Estimates, from a fitted model

Columns: ML-estimated energy gap [electronvolts]; ML-estimated bulk modulus B [GPa]; ML-estimated shear modulus [GPa]
V4Zn2CuNiO14 is 2.07 95 38
SrSi0.92Ag2Ge0.08S4 is 2.11 53 19
Ge0.63Pb0.37Se is 0.83 39.2 16
Bi2Te0.42Se2.58 is 0.29 42.2 20
PdIn2S4 is 1.38 45.0 21
Br0.97I0.03F (space group Cmcm) is 2.52 10.1 5.7
Al0.52In0.48N is 2.93 169 90
Sr2PI is 2.30 31.5 20
CuCSO0.3N0.7I0.01 is 3.37 25.7 11
Ca2Ce2Bi3 is 0.08 47.8 26
In0.7Ga0.3CuSe2 is 1.15 59 24
Al4CdSe7 is 3.18 41.8 21
Sm4W4O11 is 0.36 179 77
Tm1.01Fe0.99Te2S2O13 is 2.68 53 30
In0.27Ga0.73P is 2.20 82 47
LiTlTe2 is 0.54 25.1 9
LaOs0.05Fe3.95P12 is 0.20 153 130
Na0.99Ti1.56Cr0.44O4 (space group Pnma, orthorhombic) is 1.92 140 72
Ba2Li2Sm2MnS8 is 2.33 53 29
BaHgGeS4 (space group Ama2, orthorhombic) is 3.13 34.1 17
GaN0.88As0.12 is 2.34 171 100
CuI3PtP3O5 is 2.01 18.7 10
AuAlSi14 is 0.76 99 53
V2SCl2O11 is 2.81 22.9 14